Estimates for ideal, clean interfaces

Within ML-predicted r2SCAN+rVV10, MnPd (001)/ScRh3 (100) is found to have an ideal work of separation of 5.35 J/m^2.

Within ML-predicted r2SCAN+rVV10, HoHg (100)/Ti3AlC2 (0001) is found to have an ideal work of separation of 3.3 J/m^2.

BaAg5 (0001)/Pt (111) was studied in ML-predicted r2SCAN+rVV10, where its ideal work of separation equals 3.07 J/m^2.

YIr2 (110)/LiI (110) was studied in ML-predicted r2SCAN+rVV10 (remark: this method failed a lab check: work of separation), where its ideal work of separation equals 1.12 J/m^2.

Within ML-predicted r2SCAN+rVV10, CoSi (100)/Co2B (101) is found to have an ideal work of separation of 4.03 J/m^2.

Li(110) on Si3N4(0001) (β-silicon nitride structure) was studied in ML-predicted r2SCAN+rVV10 (remark: this method failed its lab check), where its ideal work of separation equals 2.29 J/m^2.

Within ML-predicted r2SCAN+rVV10, Ta5B6 (010)/Co2Si (100) is found to have an ideal work of separation of 5.85 J/m^2.

Within ML-predicted r2SCAN+rVV10, VTc (111)/LuPd (110) is found to have an ideal work of separation of 3.31 J/m^2.

Within ML-predicted r2SCAN+rVV10, Ni3C (10-14)/BAsO4 (100) (remark: this method failed a lab check: work of separation) is found to have an ideal work of separation of 1.98 J/m^2.

Within ML-predicted r2SCAN+rVV10, TbTe (100)/CoSn (10-10) is found to have an ideal work of separation of 1.72 J/m^2.

Pmc21 AlInN2(110) [wurtzite (10-10)] on R-3m RbNdSe2(10-11) was studied in ML-predicted r2SCAN+rVV10, where its ideal work of separation equals 0.74 J/m^2.

Within ML-predicted r2SCAN+rVV10, Cu3Ge (001)/TbAs (100) is found to have an ideal work of separation of 1.51 J/m^2.

Within ML-predicted r2SCAN+rVV10, the Ni (111)/Ga2O3 (11−20) (corundum type) interface (remark: this method failed a lab check: a work of adhesion's change between two substrates) is found to have an ideal work of separation of 1.59 J/m^2.

Within ML-predicted r2SCAN+rVV10, Cmcm BaZnOS(010) on F-43m AlSb(100) is found to have an ideal work of separation of 0.77 J/m^2.

Within ML-predicted r2SCAN+rVV10, La(111) on Mg-ended MgB2(0001) (aluminium diboride structure) (remark: this method has passed no lab check, and failed one on pairs that react) is found to have an ideal work of separation of 1.8 J/m^2.

Within ML-predicted r2SCAN+rVV10, Cu3VSe4 (110)/WS2 (0001) is found to have an ideal work of separation of 0.43 J/m^2.